Q: What does ML-r2SCAN with HSE06 band edges give for a Nd_{Zn} center in Be1 S4 Zn3 (space group I-42m) (under the most favorable growth conditions for the defect) (remark: further charges may be stable)?
A: The formation energy ΔE_f with the Fermi level at the center of the bandgap is 1.9 eV.

Q: What does ML-DFT (r2SCAN) give for a-SiO2/a-HfO2 (oxide layer: 50% Dy + 50% In) (remark: a learned potential made the glass; this method failed a lab check; the HfO2 is largely crystalline)?
A: The ΔV_th is -0.25 V.

Q: What does an ML model of a dielectric-dependent hybrid with spin–orbit coupling give for the β-(In0.25Ga0.75)2O3/β-(Al0.25Ga0.75)2O3 interface (substrate: β-Al0.5Ga1.5O3(010)) (remark: this method failed a lab check)?
A: The hole barrier from β-In0.5Ga1.5O3 into β-Al0.5Ga1.5O3 is 0.0 eV.

Q: What does ML-RPBE give for the (101) surface of YBSi (space group Pnma)?
A: The RPBE ΔE_ads(*N) is -1.3 eV.